Estimates, from a fitted model

# ML-estimated enthalpy of formation [eV/atom]
NiPt2O3 = -0.75
NH4Fe(SO4)2 = -1.24
Be2Pt = -0.57
SeF6 = -1.62
Ta9Rh2 = -0.24
Fe1.45Sb0.55O4 = -1.58
NaH2F3 [P2_12_12_1, No. 19] = -2.17
Ru15Ge4 = -0.05
NaAlB2H10 = -0.16
TmCdSnSb2P = -0.48
B3AsO6 = -2.27
NaIN2F2 = -0.99
Zn0.07Fe2.93O4 = -1.68
FeAs5O14 = -1.43
Li2MnNbBr9 = -1.28
KBi = -0.44
FeSbS4 = -0.35
LuSeI = -1.82
InH3 = 0.33
SiH4O4 = -1.74
SnTe6S13 = -0.06
Ba4Ca3H6I8 = -1.47
Dy3O4 = -3.85
AgCu2Se2 = -0.16